Rough figures, taken from calculations and perturbed at random

With approximate HSE, we obtain for C on Ga's site next to a vacancy of Ga in wurtzite GaN [P63mc] an E_c − ε(+/0) of 2.39 eV.